Machine-learning estimates, not calculations

Within ML-DFT-HSE06, the Ca_Sc–F_O pair in C-type scandia is found to have a binding energy of the complex (Ca_Sc⁻ + F_O⁺ -> (Ca_Sc-F_O)⁰, energy released on pairing) of 0.54 eV.

Within ML-predicted DFT-HSE06, diffusion of the N_Si-V_Si complex in 3C-silicon carbide (space group #216) (q = +2) is found to have a migration barrier of 7.58 eV.